Compound & Theory & Remark & Electron barrier [eV] \\
\hline
ScAs/GaN(0001) & ML-r2SCAN with HSE06 band edges & this method failed a lab check & 1.01 \\
Ti₂Pd₃/diamond(110) & ML-r2SCAN with HSE06 band edges & this method failed a lab check & 4.29 \\
ZrMo₂/GaAs(110) & ML-r2SCAN with HSE06 band edges & this method failed a lab check & 0.47 \\
FeSn/AlGaAs₂(110) & ML-r2SCAN with HSE06 band edges & this method failed a lab check & 0.86 \\
Hf₂Ni/β-Ga₂O₃(001) & ML-r2SCAN with HSE06 band edges & this method failed a lab check & -0.10 \\
Sc₃Si₅/ZnO(0001) & ML-r2SCAN with HSE06 band edges & this method failed a lab check & -0.60 \\
VAu₂/ZnO(101̄0) & ML-r2SCAN with HSE06 band edges & this method failed a lab check & -0.15 \\
TiAl₃/ZnO(0001) & ML-r2SCAN with HSE06 band edges & this method failed a lab check & -0.78 \\
YRh5 on c-BN(001) & ML-r2SCAN with HSE06 band edges & this method failed a lab check & 3.83 \\
HfGa₃/Si(100), with Ge segregation & ML-r2SCAN with HSE06 band edges & this method failed a lab check & 0.31 \\
NbGa₃/Si(111) & ML-r2SCAN with HSE06 band edges & this method failed a lab check & 0.53 \\
Hf₅Ga₃/AlSb(110) & ML-r2SCAN with HSE06 band edges & this method failed a lab check & 0.79 \\
NbPt₂/InAlAs₂(110) & ML-r2SCAN with HSE06 band edges & this method failed a lab check & 0.54 \\
CuZn/diamond(110) & ML-r2SCAN with HSE06 band edges & this method failed a lab check & 4.20 \\
Er5Si3 on AlGaSb2(110) & ML-r2SCAN with HSE06 band edges & this method failed a lab check; 4f levels left out & 0.31 \\
Sc₃CoC₄/H-terminated diamond(100) & ML-r2SCAN with HSE06 band edges & this method failed a lab check & 4.60 \\
PdAs₂/ZnO(0001̄) & ML-r2SCAN with HSE06 band edges & this method failed a lab check & 1.00 \\
Pd/SiGe(100) & ML-r2SCAN with HSE06 band edges & this method failed a lab check & 0.75 \\
Ti₃Pt₅/β-Ga₂O₃(100) & ML-r2SCAN with HSE06 band edges & this method failed a lab check & 0.37 \\
ZrGa2 on Si(111) & ML-r2SCAN with HSE06 band edges & this method failed a lab check & 0.31 \\
Rh₂P/O-terminated diamond(100) & ML-r2SCAN with HSE06 band edges & this method failed a lab check & 3.07 \\
Pt₅Ga₃/CdTe(001) & ML-r2SCAN with HSE06 band edges & this method failed a lab check & 0.42 \\
ScAu/α-Ga₂O₃(0001) & ML-r2SCAN with HSE06 band edges & this method failed a lab check & -0.01 \\
Lu3Si5 on c-BN(110) & ML-r2SCAN with HSE06 band edges & this method failed a lab check & 2.63 \\
VRh on 3C-SiC(110) & ML-r2SCAN with HSE06 band edges & this method failed a lab check & 0.61 \\
ZrAg/Cd₂SeTe(110) & ML-r2SCAN with HSE06 band edges & this method failed a lab check & -0.28 \\
Ga on BAs(001) & ML-r2SCAN with HSE06 band edges & this method failed a lab check & 1.33 \\
YGa₂/AlGaAs₂(110) & ML-r2SCAN with HSE06 band edges & this method failed a lab check & 0.78 \\
CrB/Ge(111) & ML-r2SCAN with HSE06 band edges & this method failed a lab check & 0.61 \\
Hf₂Ga₃/AlN(0001̄) & ML-r2SCAN with HSE06 band edges & this method failed a lab check & 2.73 \\
Nb₂AlC/GaN(101̄0) & ML-r2SCAN with HSE06 band edges & this method failed a lab check & 0.78 \\
WB₂/Si(100), with Al segregation & ML-r2SCAN with HSE06 band edges & this method failed a lab check & 0.51 \\